# Predictions of a model fitted to DFT (not calculations)

At the ML-r2SCAN level, the (001) surface of Bi₂Sn₃S₆ (P2₁, no. 4) shows an adsorption energy of OH by r2SCAN of 0.7 eV.

At the ML-RPBE level, the (110) surface of Na₂CaMn₂V₂GeO₁₂ (I4₁/acd, no. 142) shows an adsorption energy of S by RPBE of 0.1 eV.

At the ML-RPBE level, the (011̄2) surface of Mo₇Cr (R3̄m, no. 166) shows an adsorption energy of N by RPBE of -1.6 eV.

According to ML-RPBE, the (301) surface of VSi₈ (I4/mmm, no. 139) has an adsorption energy of H by RPBE of -0.3 eV.

According to ML-r2SCAN, the (10-10) surface of Ti11Nb5Al3B18C3 (P63/mcm) has an adsorption energy of OH by r2SCAN of -2.1 eV.

According to an ML model of the study of adsorption in HSE06+D4 (starting from r²SCAN's structures), the (101̄0) surface of Zr₂GaC (P6₃/mmc, no. 194) has an adsorption energy of H by HSE06+D4 of -0.9 eV.

At the ML-RPBE level, the (001) surface of Ru₂PdPt₉ (P4/mmm, no. 123) shows an adsorption energy of N by RPBE of 0.5 eV.

According to an ML model of the study of adsorption in HSE06 (starting from r²SCAN+rVV10's structures), the (101) surface of Mn₂V₂O₇ (P1̄, no. 2) has an adsorption energy of O by HSE06 of 2.3 eV.